Pr2TiO5 (space group #62)
functional: ML-GW (G₀W₀@r²SCAN)
remark: 4f levels left out
estimated electronic band gap: 5.8 eV

Bi2PtO4 (space group P4/ncc)
functional: ML-HSE06 with spin-orbit coupling
estimated electronic band gap: 0.8 eV

(O2)NbF6 (space group P1)
functional: ML-HSE
estimated electronic band gap: 3.3 eV

CsLu2BiTeP3 (space group #156)
functional: ML-HSE
estimated electronic band gap: 0.0 eV

CeMgCl6 (space group #12)
functional: ML-HSE
estimated electronic band gap: 2.8 eV

(NH4)2Cs3Al4TaCl22 (space group P1)
functional: ML-HSE
estimated electronic band gap: 4.0 eV

Sr2Zn2NiAs3 (space group #194)
functional: ML-HSE
estimated electronic band gap: 0.0 eV

Nb4Au2CN (space group P-3m1)
functional: ML-HSE
estimated electronic band gap: 0.0 eV

CdAlSbTe (space group #14)
functional: ML-HSE
estimated electronic band gap: 1.8 eV

YbCaBi (space group #36)
functional: ML-HSE
estimated electronic band gap: 0.2 eV

FrH3As2O6 (space group #2)
functional: ML-HSE
estimated electronic band gap: 5.7 eV

Cs3NpCl7 (space group #8)
functional: ML-HSE
estimated electronic band gap: 3.5 eV

CsSrCaSi2HO7 (space group #1)
functional: ML-HSE
estimated electronic band gap: 6.1 eV

SrGa2Te4 (space group P32)
functional: ML-DD-r²SCANH with spin-orbit coupling
estimated electronic band gap: 1.8 eV

KRbAu2Br8 (space group #10)
functional: ML-HSE
estimated electronic band gap: 2.0 eV

C6H8CdN6O6 (space group #14)
functional: ML-HSE06+D3
estimated electronic band gap: 5.4 eV